IrMnO12Ra3Sr3 in P21/m, monoclinic, iridium-on-oxygen antisite defect, in the growth that favours it most by ML-r2SCAN with HSE06 band edges (remark: further charges may be stable) -> formation energy with the Fermi level at midgap 3.92 eV